## amorphous HfO2 with a crystalline WZrC2 metal gate
ML-DFT-r2SCAN results
remark: a learned potential made the glass; this method failed a lab check
effective work function: 4.00 eV